ML-r2SCAN meta-GGA predicts that Tl2Mg2O3 (Pnma) has a formation energy of -1.85 eV per atom.
ML-r2SCAN+rVV10 predicts that SrGdAuTe₃ (Cmcm) has a shear modulus of 17.0 GPa.
ML-r2SCAN+U gives CaFe₄V₂O₁₂ (P6₃/mmc) an electron effective mass of 8.0 electron masses.
ML-r2SCAN+rVV10 with HSE06 band edges gives GaS monolayer on a RhTe₂ electrode (remark: this method failed a lab check) an electron barrier of 1.34 eV.